Estimates, from a fitted model

Table. ML-estimated band gap [eV].
Al1 O9 Ta3: 4.26
Co7 N3 O21 Ta2 Te3: 2.74
Cs2SnBr2.86Cl3.14: 3.57
Al$_{0.2}$Ga$_{0.8}$BiO$_{3}$: 3.10
Er$_{0.39}$Lu$_{0.61}$VO$_{4}$: 3.65
O9 P2 V3: 1.09
Mn(OsO4)2: 1.52
Bi2 Br1 In1 O4: 2.33
Hf$_{0.97}$Fe$_{0.03}$S$_{2}$: 1.98
Ge$_{0.18}$Pb$_{0.82}$Se: 0.28
Tb2Ce8S15: 1.29
Ba$_{0.92}$Ge$_{0.08}$Se (space group Fm-3m): 2.86
Ga$_{3}$Te$_{2.1}$Se$_{0.9}$ (space group C2/m): 1.69
Ba2 Hg1 Se5: 1.78
CsSbAg2 (space group Fm-3m): 0.96
Ga1 In1 Se3: 2.12
Mg$_{0.25}$Ga$_{1.75}$O$_{3}$: 5.12
Hg3 K2 S4: 2.53
Bi1 O1 Te1 Zn1: 0.63
Te2Pb3Br2N6: 2.09
Ti$_{0.02}$In$_{0.98}$AgO$_{2}$ (space group R-3m): 2.77
SrSb2S4: 1.78
Cu$_{0.766}$Ag$_{0.257}$Ga$_{0.2}$In$_{0.808}$Te$_{1.969}$ (space group I-42d): 0.98
Ce2 Se5 Sn1: 0.90